Values estimated by a neural network for known or invented materials.

Q: What does ML-r2SCAN, from the Fermi surface give for Ba3Ir2O9Zr (space group C2/m, monoclinic)?
A: The mean plasma frequency is 1.37 eV.

Task: estimate the ML-DFT (r2SCAN) result for Ru and Ge on each other's sites in LaRuGe (space group P4/nmm) (charge: 0).
Answer: energy to exchange two nearby atoms 3.04 eV